ML-r²SCAN gives AuZnNi2 [R-3m] a maximum Drude plasma frequency of 5.75 eV.